Learned estimates of DFT results for materials that may not exist (not calculations):

1. BaBr₂OZn (Cm, monoclinic): ML-HSE06 predicted band-gap energy 4.62 eV
2. Ti2CSe2 (P-3m1): ML-HSE06 predicted band-gap energy 0.00 eV
3. Cs2CdAsH (P21/m): ML-HSE06 predicted band-gap energy 1.95 eV
4. AuBi₄La₂Rh₃ (P4̄m2, tetragonal): ML-HSE06 predicted band-gap energy 0.00 eV